NiTi3O8 (nickel titanium oxide) (#65) / ML-r2SCAN+U shifted to the HSE06 gap / direct absorption at 589 nm: 0.2 per μm